formula	theory	unrelaxed separation energy per unit area [J/m^2]
Rh (111) contact to single-layer Sb₂Te₃	ML-r2SCAN+rVV10	2.00
Mg (10-10) contact to single-layer SnSe₂	ML-r2SCAN+rVV10	5.85
VSe₂ contact to single-layer MoSSe (S side down)	ML-r2SCAN+rVV10	0.31
monolayer SnSe2 on ZrN(100)	ML-r2SCAN+rVV10	2.42
CoSi₂ (110) contact to single-layer PdSe₂	ML-r2SCAN+rVV10	2.53
monolayer α-In2Se3 (tetrahedral In down) on Sn(101)	ML-r2SCAN+rVV10	0.28
ZrN (100) contact to single-layer WS₂	ML-r2SCAN+rVV10	1.05
Sc (0001) contact to single-layer WS₂	ML-r2SCAN+rVV10	2.00
Ag (100) contact to single-layer ZrS₂	ML-r2SCAN+rVV10	0.88
monolayer ZrNCl on AuIn2(111)	ML-r2SCAN+rVV10	0.29
Sb (01-12) contact to single-layer h-BN	ML-r2SCAN+rVV10	0.29
Fe (110) contact to single-layer WSSe (S side down)	ML-r2SCAN+rVV10	1.40
monolayer SnSe on Nb2CS2	ML-r2SCAN+rVV10	0.43
Mg (10-10) contact to single-layer GaTe	ML-r2SCAN+rVV10	0.32
monolayer h-BN on Y(10-10)	ML-r2SCAN+rVV10	0.82
monolayer phosphorene on Sb(01-12)	ML-r2SCAN+rVV10	0.40
TiC (100) contact to single-layer WSe₂	ML-r2SCAN+rVV10	0.43
Co (0001) contact to single-layer ZrNCl	ML-r2SCAN+rVV10	0.34
monolayer ZrS2 on In(001)	ML-r2SCAN+rVV10	0.53
monolayer GeSe on TiTe2	ML-r2SCAN+rVV10	0.33
ZrSiS contact to single-layer phosphorene	ML-r2SCAN+rVV10	0.31
In (001) contact to single-layer GaTe	ML-r2SCAN+rVV10	0.31
monolayer arsenene on Zn(10-10)	ML-r2SCAN+rVV10	0.41
Cu (110) contact to single-layer TiS₃	ML-r2SCAN+rVV10	1.51
Pt (111) contact to single-layer HfSe₂	ML-r2SCAN+rVV10	1.07
VN (100) contact to single-layer PtSe₂	ML-r2SCAN+rVV10	0.81
Pd (111) contact to single-layer Bi₂Te₃	ML-r2SCAN+rVV10	1.86
Cu (110) contact to single-layer SnS₂	ML-r2SCAN+rVV10	4.36
TiS₂ contact to single-layer MoSe₂	ML-r2SCAN+rVV10	0.31
monolayer MoSi2N4 on TaC(100)	ML-r2SCAN+rVV10	0.48
monolayer PtSe2 on Rh(100)	ML-r2SCAN+rVV10	1.95
HfN (100) contact to single-layer PtS₂	ML-r2SCAN+rVV10	2.63